Rough figures, taken from calculations and perturbed at random.

Approximate PBE0 | the (Al_Y + Ca_Y) complex in cubic Y2O3 (Ia-3, No. 206) | acceptor level (0/1-) above Ev | 1.96 eV
[approximate PBE0] The double donor level (2+/1+) above Ev for the (La_Hf + H_i) complex in polar orthorhombic HfO2 (Pca2_1, No. 29) (remark: the host may rearrange around La_Hf–H_i(+2)) is 0.99 eV.
The transition level (1+/1-) above Ev for K on Sn's site next to a vacancy of O in α-SnO (P4/nmm) (remark: at or just beyond a band edge in HSE06), according to approximate HSE06 hybrid DFT, is 0.49 eV.
For a B_N center in h-BN (P6_3/mmc, No. 194) (remark: B_N(+1) may not be converged), the approximate HSE06 hybrid DFT donor level (1+/0) above Ev is 0.92 eV.
The short answer is that the approximate r2SCAN meta-GGA transition level (2+/0) above Ev for Si on Hf's site next to a vacancy of O in HfZrO4 (Pc, an ordered alloy) is 3.31 eV.
For the transition level (6+/5+) above Ev for the (N_O + P_Si) complex in zircon-type HfSiO4 (remark: N_O–P_Si(+6) may not be converged; N_O–P_Si(+5) may not be converged; the host may rearrange around N_O–P_Si(+6)), the approximate HSE06 hybrid DFT value is about 0.3 eV.
For the (Mg_Si + N_O) complex in α-quartz SiO2 (P3_221, No. 154) (remark: Mg_Si–N_O can rearrange into a lower defect), we find the approximate r2SCAN meta-GGA double acceptor level (1-/2-) above Ev to be 3.38 eV.
For the (F_O + N_O) complex in hafnon (HfSiO4), the donor level (1+/0) above Ev at the approximate HSE06 hybrid DFT level of theory is about 2.4 eV.
The approximate PBE0 donor level (1+/0) above Ev for the (F_O + La_Zr) complex in zircon-type ZrSiO4 is about 0.4 eV.
Approximate PBE0 puts the transition level (2-/4-) above Ev for the (Ti_Zr + V_Zr) complex in baddeleyite (ZrO2) (remark: the host may rearrange around Ti_Zr–v_Zr(-2); Ti_Zr–v_Zr can rearrange into a lower defect) at about 2.08 eV.
The approximate PBE0 value of the transition level (1-/3-) above Ev for the (N_O + V_O) complex in α-Al2O3 (R-3c, No. 167) (remark: at or just beyond a band edge in HSE06) is 8.63 eV.
With exchange and correlation described by approximate HSE06 hybrid DFT, the double acceptor level (1-/2-) above Ev for the (Si_Zr + Ta_Zr) complex in monoclinic ZrO2 (remark: some electrons of Si_Zr–Ta_Zr(-2) may be the host's own) is 4.4 eV.
